ML estimates for real and hypothetical materials (not calculations):

Crystal & Symmetry & Method & Remark & Result \\
\hline
ScAgS₂ & I4̄2d & ML-DFT (r2SCAN) & - & total (electronic + ionic) dielectric constant 9.1 \\
barium magnesium niobate (011̄1) with a cubic zinc sulfide (100) overlayer & - & ML-r2SCAN+rVV10 with HSE06 band edges & - & valence band step from Ba₃MgNb₂O₉ to ZnS 1.31 eV \\
KLaTe₂(011̄2)/La₄Ti₃O₁₂(0001) & - & ML-r2SCAN+rVV10 & this method failed a lab check & ideal work of separation 0.63 J/m² \\
Fr₃ReCa₄O₁₀ & P2₁/c & ML-hybrid DFT (HSE06) & - & predicted band gap E_g 2.32 eV \\
Cs3TlSe3 & C2/m & ML-r2SCAN and r2SCAN+rVV10 & - & total (electronic + ionic) dielectric constant 8.4 \\
Y₇LaO₁₂ & I2₁2₁2₁ & ML-DFT (r2SCAN) & without LO-TO splitting & highest Γ-point phonon frequency 585 cm⁻¹ \\
Gd₂ICl₅ & Pm & ML-r2SCAN+rVV10 & - & electron effective mass m* 35 m_0 \\
NaRb₂AsF₆ & Fm3̄m & ML-r2SCAN, quasi-harmonic to first order & - & average linear CTE at 300 K (r2SCAN) 29.6 ppm/°C \\